Surrogate-model predictions

## α-alumina (R-3c, #167), $\mathrm{Cu_{Al}}$–$\mathrm{N_{O}}$ center
ML-predicted HSE06 results
remark: shallow levels aren't counted
transition level above valence band (+1/0): 1.97 eV

## wurtzite BeO (P63mc), Cd on Be's site next to F on O's site
surrogate HSE06 results
remark: shallow levels aren't counted
transition level above valence band (+2/+1): 0.36 eV

## HfO2 (Pca21), Ti on Hf's site next to interstitial Co
ML-HSE06 results
remark: shallow levels aren't counted
transition level above valence band (+4/+3): 0.25 eV

## alpha-quartz silica, $\mathrm{v_{O}}$–$\mathrm{K_{i}}$ center
ML-estimated HSE06 results
remark: shallow levels aren't counted
transition level above valence band (+1/0): 6.05 eV

## hexagonal lanthanum oxide (P-3m1, #164), $\mathrm{Mg_{La}}$–$\mathrm{v_{O}}$ center
surrogate HSE06 results
remark: shallow levels aren't counted
transition level above valence band (-1/-3): 5.15 eV

## 2H-tungsten diselenide, $\mathrm{Cu_{i}}$–$\mathrm{H_{i}}$ center
ML-HSE06 results
remark: shallow levels aren't counted
transition level above valence band (+2/+1): 0.77 eV

## α-quartz GeO2 (P3121), As on O's site next to Sn on Ge's site
surrogate HSE06 results
remark: shallow levels aren't counted
transition level above valence band (0/-1): 3.41 eV

## diamond-cubic Ge (Fd-3m), Al on Ge's site next to In on Ge's site
surrogate HSE06 results
remark: shallow levels aren't counted
transition level above valence band (0/-1): 0.15 eV

## 3C-SiC (F-43m), B on C's site next to Be on Si's site
ML-predicted HSE06 results
remark: shallow levels aren't counted
transition level above valence band (+3/+2): 0.23 eV

## aluminum nitride, $\mathrm{K_{Al}}$–$\mathrm{Zn_{Al}}$ center
ML-predicted HSE06 results
remark: shallow levels aren't counted
transition level above valence band (0/-1): 1.22 eV

## 2H-molybdenum disulfide (P6$_{3}$/mmc, #194), $\mathrm{Ag_{Mo}}$–$\mathrm{La_{Mo}}$ center
estimated HSE06 results
remark: shallow levels aren't counted
transition level above valence band (-2/-3): 1.4 eV

## indium phosphide, $\mathrm{W_{In}}$–$\mathrm{Li_{i}}$ center
surrogate HSE06 results
remark: shallow levels aren't counted
transition level above valence band (+1/0): 1.25 eV